Estimated by a model fitted to DFT

| Formula | Theory | Remark | Result |
|---|---|---|---|
| Pm-3m Ba3SnO(111)/I41md NbAs(103) | ML-r2SCAN+rVV10 | - | ideal work of separation (W_sep) 1.66 J/m² |
| Pnma Ca2Si(001) on P-3m1 Ho2O2Se(01-11) | ML-r2SCAN+rVV10 | - | ideal work of separation (W_sep) 1.07 J/m² |
| Fd-3m MgCu2(111)/P63/mmc GaSe(0001) | ML-r2SCAN+rVV10 | this method failed a lab check: work of separation | ideal work of separation (W_sep) 0.65 J/m² |
| Pm-3m TbZn(110)/P63/mmc Tm(0001) | ML-r2SCAN+rVV10 | - | ideal work of separation (W_sep) 2.4 J/m² |
| Au(001)/GeO2(101) (rutile type) interface | ML-r2SCAN+rVV10 | this method failed a lab check: a work of adhesion's change between two substrates | separation work 0.89 J/m² |
| Pm-3m Ba3SnO(110)/I4/mmm TiAl3(112) | ML-r2SCAN+rVV10 | - | ideal work of separation (W_sep) 0.94 J/m² |
| Im-3m Ta(110)/F-43m InSb(111)B | ML-r2SCAN+rVV10 | this method failed a lab check: work of separation | ideal work of separation (W_sep) 2.72 J/m² |
| P-421c Pd4Se(110)/Pm-3m TiRu(100) | ML-r2SCAN+rVV10 | - | ideal work of separation (W_sep) 5.22 J/m² |